Surrogate-model predictions

When SrAg5(10-10) covered by Ag(111) is calculated with estimated r²SCAN+rVV10, the work of separation W_sep is 1.83 J m-2.
We ran estimated r²SCAN+rVV10 on SiC(111)B [F-43m] covered by Ag2SeO4(001) and found that its work of separation W_sep is 4.23 J m-2.
We ran estimated r²SCAN+rVV10 on P63/mmc Tm(0001) on P63/mmc Pt2B(0001) and found that its work of separation W_sep is 4.64 J m-2.
When P63/mmc Sr(0001) on P42/mnm MoO2(101) is calculated with estimated r²SCAN+rVV10, the work of separation W_sep is 2.66 J m-2.
We ran estimated r²SCAN+rVV10 on orthorhombic BaTiO3(100) covered by WS2(0001) and found that its work of separation W_sep is 0.54 J m-2.
We ran estimated r²SCAN+rVV10 on V3B2(100) covered by NbB2(10-11) and found that its work of separation W_sep is 4.39 J m-2.
When Ir(111) covered by HoHg(111) is calculated with estimated r²SCAN+rVV10, the work of separation W_sep is 3.88 J m-2.
When I41md NbAs(001) on I4/mmm Ba2ZrS4(001) is calculated with estimated r²SCAN+rVV10 (remark: this method failed a lab check: work of separation), the work of separation W_sep is 1.62 J m-2.
We ran estimated r²SCAN+rVV10 on the Nb(110)/B-terminated AlB2(0001) interface (remark: this method has passed no lab check, and failed one on pairs that react) and found that its work of separation W_sep is 5.07 J m-2.
We ran estimated r²SCAN+rVV10 on P4/mmm MnPd(101) on Cmcm SrSn(001) and found that its work of separation W_sep is 1.85 J m-2.
When SrSnO3(010) covered by TiCoSb(100) is calculated with estimated r²SCAN+rVV10, the work of separation W_sep is 2.3 J m-2.
We ran estimated r²SCAN+rVV10 on the TiAl(101)/Ca-terminated CaZrO3(010) interface (remark: this method failed a lab check: a work of adhesion's change between two substrates) and found that its work of separation W_sep is 1.44 J m-2.
We ran estimated r²SCAN+rVV10 on the Sn(100)/ZnO(11−20) interface (remark: this method failed a lab check: a work of adhesion's change between two substrates) and found that its work of separation W_sep is 0.88 J m-2.
When Pnma TiB(001) on Fm-3m Cs2GeF6(110) is calculated with estimated r²SCAN+rVV10 (remark: this method failed a lab check: work of separation), the work of separation W_sep is 0.93 J m-2.
When SrMg2Sb2(0001) covered by HoTl(111) is calculated with estimated r²SCAN+rVV10 (remark: this method failed a lab check: work of separation), the work of separation W_sep is 1.28 J m-2.
We ran estimated r²SCAN+rVV10 on monoclinic MoO2(100) covered by In(101) and found that its work of separation W_sep is 0.79 J m-2.
We ran estimated r²SCAN+rVV10 on Co2FeAl(110) covered by SrNbO3(100) and found that its work of separation W_sep is 2.78 J m-2.
We ran estimated r²SCAN+rVV10 on P63/mmc Ti3SiC2(0001) on P63/mcm Zr5Si3(0001) and found that its work of separation W_sep is 4.04 J m-2.
When TiSi2(111) [Fddd] covered by Sn(100) is calculated with estimated r²SCAN+rVV10, the work of separation W_sep is 1.26 J m-2.
We ran estimated r²SCAN+rVV10 on PbTe(100) covered by ScCl3(0001) and found that its work of separation W_sep is 0.21 J m-2.
We ran estimated r²SCAN+rVV10 on R-3c Ni3C(01-12) on Pm-3m LaMg(110) and found that its work of separation W_sep is 3.52 J m-2.
When Fd-3m NdMg2(100) on I-4m2 KGa3(112) is calculated with estimated r²SCAN+rVV10 (remark: this method failed a lab check: work of separation), the work of separation W_sep is 1.87 J m-2.
We ran estimated r²SCAN+rVV10 on I4/mcm Ta5Si3(211) on P63/mmc GaSe(0001) (remark: this method failed a lab check: work of separation) and found that its work of separation W_sep is 0.66 J m-2.
We ran estimated r²SCAN+rVV10 on P-43m Cu3TaS4(110) on Fd-3m La2Hf2O7(110) and found that its work of separation W_sep is 0.75 J m-2.